Surrogate-model predictions

According to ML-estimated r2SCAN+rVV10, C2/c Pd5B2(100) on Im-3m W(110) has an ideal work of separation (W_sep) of 4.5 J/m².

At the ML-estimated r2SCAN+rVV10 level, Pmmn RuB2(100) on R-3 In6WO12(0001) (remark: this method failed a lab check: work of separation) shows an ideal work of separation (W_sep) of 1.8 J/m².

At the ML-estimated r2SCAN+rVV10 level, orthorhombic RbO (011) with an orthorhombic MgGeN2 (010) overlayer shows an ideal work of separation (W_sep) of 0.39 J/m².

According to ML-estimated r2SCAN+rVV10, V (110) bonded to Ta-terminated TaN (10−11) (tungsten carbide type) (remark: this method has passed no lab check, and failed one on pairs that react) has a separation work of 4.71 J/m².

At the ML-estimated r2SCAN+rVV10 level, monoclinic ZrS3 (001) with a monoclinic AlNbO4 (110) overlayer shows an ideal work of separation (W_sep) of 0.38 J/m².

At the ML-estimated r2SCAN+rVV10 level, C15 YPt2 (110) with a C15 ZrW2 (110) overlayer shows an ideal work of separation (W_sep) of 4.97 J/m².

According to ML-estimated r2SCAN+rVV10, cubic Co2MnGa (100) with a β-Mo2N (101) overlayer has an ideal work of separation (W_sep) of 5.12 J/m².

According to ML-estimated r2SCAN+rVV10, tetragonal TaMoN (001) with a rhombohedral Ti2O3 (11-20) overlayer has an ideal work of separation (W_sep) of 2.07 J/m².

At the ML-estimated r2SCAN+rVV10 level, C2/c Cu6Sn5(001) on Fm-3m TiN(100) shows an ideal work of separation (W_sep) of 1.18 J/m².

According to ML-estimated r2SCAN+rVV10, tetragonal Dy2O2Te (103) with a 413 MAX phase AlTi4N3 (0001) overlayer (remark: this method failed a lab check: work of separation) has an ideal work of separation (W_sep) of 2.36 J/m².

At the ML-estimated r2SCAN+rVV10 level, I-42d AgGaS2(110) on Fm-3m Li2O(111) shows an ideal work of separation (W_sep) of 0.28 J/m².

According to ML-estimated r2SCAN+rVV10, hexagonal NbSi2 (0001) with a bcc Na (110) overlayer has an ideal work of separation (W_sep) of 1.15 J/m².

According to ML-estimated r2SCAN+rVV10, tetragonal WSi2 (001) with a body-centered tetragonal In (110) overlayer has an ideal work of separation (W_sep) of 1.55 J/m².

At the ML-estimated r2SCAN+rVV10 level, tetragonal MnAl (001) with a tetragonal MoSi2 (110) overlayer shows an ideal work of separation (W_sep) of 3.76 J/m².

At the ML-estimated r2SCAN+rVV10 level, F-43m ZnS(100) on Pm-3m SrTiO3(100) shows an ideal work of separation (W_sep) of 1.23 J/m².

At the ML-estimated r2SCAN+rVV10 level, tetragonal SrGa4 (103) with a hexagonal MgB2 (0001) overlayer shows an ideal work of separation (W_sep) of 2.57 J/m².

According to ML-estimated r2SCAN+rVV10, rhombohedral MnTiO3 (0001) with a hexagonal BN (0001) overlayer has an ideal work of separation (W_sep) of 0.47 J/m².

At the ML-estimated r2SCAN+rVV10 level, cubic Li2Te (111) with a rhombohedral RbHoSe2 (10-14) overlayer shows an ideal work of separation (W_sep) of 0.51 J/m².

At the ML-estimated r2SCAN+rVV10 level, rhombohedral PdCoO2 (01-15) with an orthorhombic Nb3B4 (101) overlayer shows an ideal work of separation (W_sep) of 4.42 J/m².

At the ML-estimated r2SCAN+rVV10 level, antifluorite K2Te (111) with a tetragonal Rb2HgO2 (001) overlayer shows an ideal work of separation (W_sep) of 0.29 J/m².

According to ML-estimated r2SCAN+rVV10, monoclinic ScTaO4 (110) with a tetragonal Ti5Te4 (100) overlayer (remark: this method failed a lab check: work of separation) has an ideal work of separation (W_sep) of 0.78 J/m².

At the ML-estimated r2SCAN+rVV10 level, Be (0001) bonded to WSi-terminated W5Si3-structured W5Si3 (110) (remark: this method has passed no lab check, and failed one on pairs that react) shows a separation work of 4.18 J/m².

According to ML-estimated r2SCAN+rVV10, tetragonal InGaP2 (112) [zincblende (110)] with a monoclinic NbSe3 (001) overlayer (remark: this method failed a lab check: work of separation) has an ideal work of separation (W_sep) of 0.52 J/m².

According to ML-estimated r2SCAN+rVV10, orthorhombic PdSi (101) with an orthorhombic YSi (001) overlayer has an ideal work of separation (W_sep) of 2.08 J/m².